Properties predicted by machine learning (not calculations):

ML-r²SCAN run on SmZnIn2 (#55), (110) surface finished: surface energy = 0.98 J/m²
ML-r2SCAN+rVV10 run on amorphous In44Sn38Mg18 oxide (remark: a learned potential made the glass) finished: density = 6.30 g/cm³
ML-HSE06 with spin-orbit coupling where it matters, averaged at 300 K, over all directions run on CdSnAsP (Cc) finished: mean hole mass in HSE06 = 0.33 mₑ
ML-r2SCAN with HSE06's shift run on melt-quenched amorphous TiO2-Ga2O3-HfO2-MgO (molar ratio 52.5:25:16.2:6.2) (remark: a learned potential made the glass; this method failed a lab check) finished: estimated Tauc gap = 4.28 eV